Output of a DFT surrogate for materials that may not exist (not simulated directly).

Ca2TiHfGe2O10 (P-1), Nb on Hf's site by ML-HSE06 (remark: further charges may be stable) -> (0/-) thermodynamic transition level above the valence band edge 4.58 eV
Lu3Hf5N8 (R-3m), neutral N vacancy, N-rich by ML-r2SCAN -> formation enthalpy 4.07 eV